# Neural-network predictions (not calculations)

At the ML-r2SCAN+rVV10 level, a (210)-oriented surface of CaMnHf2Se6 in No. 10 shows a valence band maximum below the vacuum level of 5.39 eV.

At the ML-DFT-r2SCAN level, a (010)-oriented surface of RbKAgF6 in No. 8 shows a surface energy per unit area of 0.22 J m⁻².

At the ML-DFT-r2SCAN level, Sr2Zr3Se8 in No. 12 shows a static εr of 23.1.

At the ML-r2SCAN+rVV10 with HSE06 band edges level, Zr(0001) on TiO2(100) (rutile structure) shows a Schottky barrier Φn of 0.31 eV.

At the ML-DFT-r2SCAN level, a (100)-oriented surface of Li3LaAg2 in No. 12 shows an adsorption energy of NH3 calculated with the r²SCAN functional of -0.86 eV.

According to ML-DFT-r2SCAN, a (10-2)-oriented surface of Hf6Zn3Cr12P12C in No. 1 has an adsorption energy of HCOO calculated with the r²SCAN functional of -3.06 eV.

According to ML-r2SCAN with HSE06 band edges, the RhTe/GaAs (100) interface (remark: this method failed a lab check) has a Schottky barrier Φn of 0.80 eV.

According to ML-r2SCAN with HSE06 band edges, Br substituting for Se in Cu2HfTe2Se in No. 12 (in the growth that favours it most) (remark: further charges may be stable) has a defect formation enthalpy with the Fermi energy at midgap of 1.18 eV.

At the ML model of a learned potential level, amorphous Si88Sr12 oxide shows a density (d) of 2.48 g/cm^3.

At the ML-r2SCAN with hybrid band edges level, a-GeZnO3/4H-SiC (remark: a learned potential made the glass; this method failed a lab check) shows a conduction band offset of GeZnO3 with respect to 4H-SiC of -0.76 eV.

At the ML-r2SCAN with HSE06 band edges level, Rh on Si's site in FeSi2 in Cmce (in the growth that favours it most) (remark: further charges may be stable) shows a defect formation enthalpy with the Fermi energy at midgap of 2.34 eV.

According to ML-r2SCAN+rVV10 with HSE06 band edges, I41/amd NbBO4(100) on I-42d CuGaS2(110) has a valence band offset of NbBO4 with respect to CuGaS2 of -2.80 eV.

According to ML-DFT-r2SCAN, KRb3Ta6Br14O10 in No. 127 has a me* of 2.05 m_e.

According to ML-DFT-r2SCAN, Bi2ZnF11 in No. 72 (remark: without LO-TO splitting) has a highest optical phonon frequency at Γ of 564 cm-1.

According to ML-r2SCAN with HSE06 band edges, the Re3B/Ge (111) interface (remark: this method failed a lab check) has a Schottky barrier Φn of 0.60 eV.

According to ML-DFT-HSE06, Ho3GeSe2 in No. 71 (remark: 4f levels left out) has a predicted VBM–CBM gap of 0.00 eV.